Estimates, from a fitted model

Columns: ML-estimated formation enthalpy per atom [eV/atom]; ML-estimated compression modulus [GPa]; ML-estimated melting point [K]; ML-estimated volume per atom [Å^3]; ML-estimated thermal conductivity [W/(m K)]
europium iodide EuI3 -1.50, 17.0, 841, 39.8, 1.0
CeSn2O6 -2.53, 161, 1896, 12.89, 8
copper arsenide CuAs2 (Pa-3) -0.05, 86, 871, 18.03, 19
Ge3Pt10Sc3 -0.95, 188, 1680, 15.97, 4.0
barium osmium chloride Ba2OsCl8 -1.87, 24.9, 823, 27.2, 0.70
Tl2FeS4 -0.38, 23.5, 804, 24.9, 1.1
Y-Ir compound YIr3 -0.56, 207, 2171, 17.31, 11
iron molybdenum oxide Fe0.93Mo1.07O3 -1.83, 149, 1550, 10.88, 5.4
rubidium silver tungsten oxide Rb3AgW2O8 -2.04, 37.2, 1053, 17.90, 0.9
LiO3Cl -0.78, 27.4, 498, 12.67, 1.7
OsSeS -0.46, 194, 1803, 16.07, 13
TbInSbPd2Au -0.75, 102, 1311, 20.0, 14
Ta-Mn compound Ta0.3Mn2.7 -0.08, 137, 1683, 12.79, 8
titanium manganese oxide TiMn3O6 -2.42, 161, 1759, 10.67, 3.0
copper arsenide CuAs -0.02, 82, 846, 16.40, 22
RbSc3Cu -0.09, 25.4, 925, 30.5, 7.7
Zr-Ga-Co-Sn compound ZrGaCoSn -0.53, 123, 1496, 17.00, 13
technetium tin bromide Tc2Sn3Br14 -0.67, 10.7, 469, 33.0, 0.54
rubidium sodium gadolinium chloride Rb2NaGdCl6 -2.43, 21.7, 1005, 29.9, 1.0
Be9P8Co2 -0.57, 114, 1852, 12.36, 21
Cu3SnS3 -0.38, 51, 981, 18.38, 0.9
BaI2(H2O)2 (C2/c) -1.40, 19.5, 654, 18.69, 1.0
Al2FeRu -0.45, 177, 1813, 13.06, 35
NaClF2 -1.71, 20.0, 423, 16.17, 1.3
Li2SiS3 (C2/c) -1.25, 39.1, 1131, 19.15, 3.7
BiS0.5Se0.5I -0.38, 23.4, 800, 30.9, 0.58
ordered Tl2Se2.5S0.5 -0.23, 22.8, 633, 28.3, 0.38
Sr2La4Si5O18 -3.55, 107, 1882, 13.72, 1.8
GdHg2C2O6F3 -1.96, 73, 886, 13.02, 1.0
C7Ni3 0.35, 202, 1408, 8.78, 34
ScFe (Pm-3m) -0.16, 101, 1502, 16.20, 22
terbium silver sulfide TbAgS2 -1.53, 64, 1471, 22.3, 1.0